Estimates for ideal, clean interfaces

We ran ML-predicted r2SCAN+rVV10 on I41/a SrWO4(101) on Fdd2 PdF4(110) and found that its ideal work of separation (W_sep) is 0.71 J m-2.
When cubic NbC(100)/tetragonal InGaSb2(100) [zincblende (110)] is calculated with ML-predicted r2SCAN+rVV10 (remark: this method failed a lab check: work of separation), the ideal work of separation (W_sep) is 0.69 J m-2.
When AgMg(110) on RuSi(110) is calculated with ML-predicted r2SCAN+rVV10 (remark: this method has passed no lab check, and failed one on pairs that react), the separation work is 2.53 J m-2.
When P6/mmm LaZn5(0001) on R-3m KPrTe2(0001) is calculated with ML-predicted r2SCAN+rVV10 (remark: this method failed a lab check: work of separation), the ideal work of separation (W_sep) is 0.49 J m-2.
When tetragonal Y2BiO2(103)/orthorhombic CrSBr(001) is calculated with ML-predicted r2SCAN+rVV10 (remark: this method failed a lab check: work of separation), the ideal work of separation (W_sep) is 0.4 J m-2.
We ran ML-predicted r2SCAN+rVV10 on tetragonal K2PdCl4(001)/cubic LiCl(100) and found that its ideal work of separation (W_sep) is 0.19 J m-2.
We ran ML-predicted r2SCAN+rVV10 on hexagonal Pt2B(0001)/wurtz-stannite Cu2ZnSiS4(110) (remark: this method failed a lab check: work of separation) and found that its ideal work of separation (W_sep) is 1.28 J m-2.
When tetragonal HfH2(101)/cubic Rb2O(110) is calculated with ML-predicted r2SCAN+rVV10 (remark: this method failed a lab check: work of separation), the ideal work of separation (W_sep) is 1.08 J m-2.